To the reader: each result here is what a machine-learned model estimates the named functional would give, not a calculation or measurement. Some random noise has been added.

If you need the association energy (isolated defects minus complex) for neutral pair from neutral constituents for the Sc-Mn pair (Sc_i–Mn_Ge) in zinc-blende Si0.5Ge0.5 (an ordered alloy), ML-HSE gives 2.90 eV.
The predicted E$_b$ (neutral defects, positive if bound) for the complex formed by the chlorine interstitial and a substitutional sodium atom in diamond cubic Si, using ML-HSE, is about 2.8 eV.
Our ML-HSE estimate of the association energy (neutral defects, energy cost of separating the pair) for Mg on Si's site next to interstitial Hf in diamond cubic Si (Fd-3m) is 2.24 eV.
If you need the Eb for neutral pair from neutral constituents (energy released on pairing) for the S-W pair (S_Ge–W_i) in zinc-blende Si0.5Ge0.5 (F-43m, ordered alloy structure), ML-HSE gives 0.8 eV.
If you need the interstitial-to-cluster binding energy for a single chromium interstitial trapped by a vacancy whose nearest neighbours include two S in diamond-cubic Ge (Fd-3m) (remark: all defects neutral), ML-HSE gives 2.6 eV.
[ML-HSE] The binding energy (positive if they attract) (between neutral defects) for chromium at an interstitial site neighboring a substitutional sulfur impurity in diamond cubic silicon (#227) is about 1.2 eV.
With exchange and correlation described by ML-HSE, the interstitial-to-cluster binding energy for a vacant site bordered by two P in substitutional positions in Si with nickel at an interstitial site attached (remark: all defects neutral) is 3.1 eV.
